Surrogate-model predictions

Compound, Functional, Remark, Work of separation [J/m²]
tetragonal titanium aluminide (101) on top of cubic cobalt disilicide (111), estimated r²SCAN+rVV10, -, 3.4
monoclinic protactinium oxytribromide (10-1) on top of tetragonal Bi2OS2(001), estimated r²SCAN+rVV10, -, 0.3
orthorhombic zirconium monogermanide (010) on top of tetragonal Sr4P2O(110), estimated r²SCAN+rVV10, this method failed a lab check: work of separation, 1.5
Fm-3m ThN(111) on Fm-3m Au(100), estimated r²SCAN+rVV10, -, 3.7
I4/mmm Mn2Au(103) on R-3m NaTlO2(10-14), estimated r²SCAN+rVV10, this method failed a lab check: work of separation, 2.6
cubic yttrium sesquicarbide (110) on top of monoclinic Cu6Sn5(100), estimated r²SCAN+rVV10, -, 2
cubic HoMg(100) on top of tetragonal hafnium oxide (001), estimated r²SCAN+rVV10, this method failed a lab check: work of separation, 2
Ag(111) on SiO2(110) (rutile structure), estimated r²SCAN+rVV10, this method failed a lab check: a work of adhesion's change between two substrates, 0.7
I4/mmm VNi3(112) on P4/mbm Ta3B2(110), estimated r²SCAN+rVV10, -, 5.2
rhombohedral cadmium cyanamide (01-12) on top of orthorhombic silver(III) oxide (010), estimated r²SCAN+rVV10, -, 1.7
cubic LiGa(111) on top of hexagonal molybdenum monocarbide (10-11), estimated r²SCAN+rVV10, -, 2.3
cubic thorium monotelluride (111) on top of hexagonal carbon(0001), estimated r²SCAN+rVV10, -, 1.1